Estimates for ideal, clean interfaces

ML-r2SCAN+rVV10 gives tetragonal Sn(101) grown on hexagonal La(0001) a work of separation of 2.32 J/m^2. ML-r2SCAN+rVV10 gives Chevrel-phase Mo₃Te₄(01-12) grown on tetragonal La₂O₂Te(101) (remark: this method failed a lab check: work of separation) a work of separation of 0.46 J/m^2. ML-r2SCAN+rVV10 predicts that Al(001) deposited on Ni₂B(101) (remark: this method has passed no lab check, and failed one on pairs that react) has a work of separation of 4.04 J/m^2. ML-r2SCAN+rVV10 predicts that cubic GaP(110) grown on loellingite FeAs₂(010) has a work of separation of 1.6 J/m^2. ML-r2SCAN+rVV10 gives cubic Pd₃Sn(100) grown on tetragonal MoSi₂(001) a work of separation of 4.28 J/m^2. ML-r2SCAN+rVV10 predicts that tetragonal InGaAs₂(100) [zincblende (110)] grown on tetragonal Bi₂O₂Se(103) has a work of separation of 0.84 J/m^2. ML-r2SCAN+rVV10 gives hexagonal C(0001) grown on hexagonal Ti₃Se₄(10-10) a work of separation of 0.85 J/m^2. ML-r2SCAN+rVV10 gives orthorhombic IrSi(101) grown on pyrite-type CuS₂(100) a work of separation of 1.34 J/m^2. ML-r2SCAN+rVV10 predicts that Im-3m Fe(111) on Fm-3m LaH2(111) has a work of separation of 2.89 J/m^2. ML-r2SCAN+rVV10 predicts that Pm-3n W(110) on Pnma Pt2Ge3(201) has a work of separation of 4.2 J/m^2. ML-r2SCAN+rVV10 predicts that orthorhombic ZrGe₂(001) grown on orthorhombic Sc₂S₃(001) (remark: this method failed a lab check: work of separation) has a work of separation of 0.85 J/m^2. ML-r2SCAN+rVV10 gives orthorhombic ScGe(111) grown on TiO₂(110) [P4₂/mnm] (remark: this method failed a lab check: work of separation) a work of separation of 1.38 J/m^2. ML-r2SCAN+rVV10 predicts that cubic NdSe(100) grown on cubic antiperovskite Ca₃PN(100) (remark: this method failed a lab check: work of separation) has a work of separation of 1.1 J/m^2. ML-r2SCAN+rVV10 gives fcc Pd(111) grown on B2 TiTc(111) a work of separation of 5 J/m^2. ML-r2SCAN+rVV10 predicts that hexagonal Co(10-11) grown on γ-AgI(110) (remark: this method failed a lab check: work of separation) has a work of separation of 1.19 J/m^2. ML-r2SCAN+rVV10 gives cubic FeCo(110) grown on tetragonal GeO₂(101) (remark: this method failed a lab check: work of separation) a work of separation of 2.34 J/m^2. ML-r2SCAN+rVV10 predicts that fcc Ag(100) grown on C40 NbGe₂(0001) has a work of separation of 2.1 J/m^2. ML-r2SCAN+rVV10 gives Fm-3m Pt(100) on R-3 CaSnO3(10-14) (remark: this method failed a lab check: work of separation) a work of separation of 1.71 J/m^2. ML-r2SCAN+rVV10 predicts that hexagonal ZrB₂(0001) grown on tetragonal Sr₂TiO₄(001) (remark: this method failed a lab check: work of separation) has a work of separation of 1.11 J/m^2. ML-r2SCAN+rVV10 predicts that β-Ba₂TiO₄(001) grown on scheelite-type CaZnF₄(101) has a work of separation of 0.98 J/m^2. ML-r2SCAN+rVV10 predicts that orthorhombic Mo₂C(101) grown on trigonal MgAl₂C₂(0001) (remark: this method failed a lab check: work of separation) has a work of separation of 2.67 J/m^2. ML-r2SCAN+rVV10 predicts that cubic ZnGa₂O₄(100) grown on cubic GaSb(100) has a work of separation of 1.5 J/m^2. ML-r2SCAN+rVV10 gives P6/mmm BaAg5(0001) on I-42d AgGaS2(103) (remark: this method failed a lab check: work of separation) a work of separation of 1.51 J/m^2. ML-r2SCAN+rVV10 gives hexagonal Sc₂O₂S(0001) grown on tetragonal SnO₂(100) a work of separation of 1.8 J/m^2.